Estimates, from a fitted model

# ML-estimated linear thermal expansion coefficient [10⁻⁶ K⁻¹]; ML-estimated characteristic Debye temperature [kelvin]; ML-estimated shear modulus [gigapascals]; ML-estimated total thermal conductivity [W/(cm K)]; ML-estimated modulus of compression [GPa]
Cu₂.₈₂Rh₀.₁₈Ge (Cmcm, #63): 18 330 49 0.39 136
RuPS₃: 12 270 23 0.071 38.3
Ti₃Si₀.₇Ge₀.₃C₂: 9 750 140 0.34 176
Ba₃LaBr₃O₃: 19 200 20 0.012 41.1
LaCClO₃: 15 370 34 0.028 82
MnCl: 26 230 15 0.027 25.6
Nb₂CRh: 6.8 390 100 0.17 236
CsAlFeF₆: 15 340 26 0.016 53
Be₂GeS₄: 8 450 38 0.071 71
Mn₂.₉₃Ge₁.₀₇: 17 380 58 0.08 68
Sm2TiO5: 8 440 66 0.030 137
HoPr₂Ir₃Sb₄: 11 240 49 0.064 120
MgSi0.95Sn0.05N2: 4.3 850 110 0.16 179
Zr4As3: 10 340 67 0.063 127
Ti(WO4)2: -8 340 33 0.037 79
YbSiGe: 14 300 45 0.15 80